Machine-learning estimates, not calculations

Within ML-estimated r²SCAN+rVV10, monoclinic TaSe3 (10-1) on a pyrochlore Bi2Ru2O7 (111) substrate is found to have a work per unit area to separate the interface into two free surfaces of 0.59 J/m2.

Within ML-estimated r²SCAN+rVV10, P63/mmc V2AlC(0001) on Pnma IrGe(001) is found to have a work per unit area to separate the interface into two free surfaces of 4.31 J/m2.

I4/mmm WSi2(001) on Cmcm FeAl6(001) was studied in ML-estimated r²SCAN+rVV10, where its work per unit area to separate the interface into two free surfaces equals 2.85 J/m2.

cubic ZrRu (100) on a body-centered cubic Nb (110) substrate was studied in ML-estimated r²SCAN+rVV10, where its work per unit area to separate the interface into two free surfaces equals 5.1 J/m2.